Au₂Na₂SeS (Amm2, No. 38) by ML-r2SCAN meta-GGA → orientation-averaged linear expansion coefficient α(300 K) 21.8 ×10⁻⁶ K⁻¹
NbK₆As₃O (P2₁3, No. 198) by ML-HSE06 hybrid DFT → estimated band gap 2.05 eV
HfGe2 on AlP(001) by ML-r2SCAN meta-GGA → specific interfacial energy 0.42 J/m2
1L-α-In₂Se₃ (tetrahedral In down)/Pd(111) by ML-r²SCAN+rVV10 with HSE06 band edges (remark: this method failed a lab check) → n-SBH 0.61 eV
Pmn21 WTe2(001) on Cmc21 Zn2PN3(100) by ML-r²SCAN+rVV10 with HSE06 band edges (remark: this method failed a lab check) → n-SBH 3.17 eV
interface of InₓAl₁₋ₓAs (x = 0.5) with Al₀.₃₇₅Ga₀.₆₂₅As₀.₀₆₂₅Sb₀.₉₃₇₅ grown on GaSb(001) by ML-HSE06 + spin-orbit coupling (remark: this method failed a lab check) → barrier height for holes going from In₀.₅Al₀.₅As to Al₀.₃₇₅Ga₀.₆₂₅As₀.₀₆₂₅Sb₀.₉₃₇₅ -0.53 eV
TiYSe₂ (Fm3̄m, No. 225), (111)-oriented surface by ML-r2SCAN meta-GGA → vacuum work function 3.98 eV
PdY₅O₆ (P4₂/mnm, No. 136), (100)-oriented surface by ML-r2SCAN meta-GGA → vacuum work function 2.55 eV
ZrHf₁₅O₃₂ (P1, No. 1) by ML-r2SCAN meta-GGA → effective mass of holes 3.15 mₑ
Si-Y-Al-O glass (cation ratio Si:Y:Al = 46:39:15) by ML-r²SCAN+rVV10 (remark: a learned potential made the glass) → energy of formation from the elements -3.37 eV atom⁻¹
Ho₂Te₃ (C2/m, No. 12), vacancy-mediated Te self-diffusion, ion charge: 2, path: the easiest by ML-HSE06 on a learned potential's paths → activation energy for migration 1.74 eV
amorphous SiO2/HfO2 with an oxide layer of 75% Li and 25% Pr by ML-r2SCAN meta-GGA (remark: a learned potential made the glass; this method failed a lab check; the HfO2 is largely crystalline) → threshold voltage shift -0.809 V
1L-GaSe/PtTe by ML-r²SCAN+rVV10 with HSE06 band edges (remark: this method failed a lab check) → n-SBH 1.36 eV
LaZnF5 (C2/c) by ML-r2SCAN meta-GGA → electronic part of the relative permittivity at the r²SCAN level 2.25
Pd3In7 (Im-3m) by ML-r2SCAN meta-GGA → rigidity modulus 38.5 GPa
SiC (P6₃mc, No. 186), P_Si by ML-r²SCAN with HSE06 band edges (remark: further charges may be stable) → (+/0) thermodynamic transition level above the valence band edge 2.94 eV